Estimates, from a fitted model

# ML-estimated bandgap [eV]; ML-estimated highest phonon frequency [cm^-1]
Cs2SI6: 1.6, 254
SrSm2Sc2O7: 5.3, 694
Cd5GaYTe8: 1.3, 204
Zn5.91Sn0.09GaO8: 3.1, 630
Cd3AsS4Cl: 2.6, 390
ScVZn2O6: 2.9, 824
Ba2Pt0.3Ru0.7ZrO6: 1.3, 781
Fe(NZrS)2: 1.4, 617
K2Co2O3: 2.0, 708
Cu1.62Ag0.18Se: 1.1, 239
ZnSbS: 1.1, 313
In2Se2.85S0.15: 1.7, 293
B0.01Ga0.99As: 1.4, 353
Ba2Na3Mg4SbAs4: 1.1, 285
BH7C2: 8.0, 3285
CuInS1.85Se0.15: 1.4, 334